{"formula": "monoclinic CsTa(PO4)2", "sg": "No. 15", "xc": "ML-r²SCAN", "m*_DOS,h [mₑ]": 11.4}
{"formula": "orthorhombic Ca14Y26Ag28Ir3", "sg": "No. 64", "xc": "ML-r²SCAN", "unscreened Drude ħω_p [eV]": 2.16}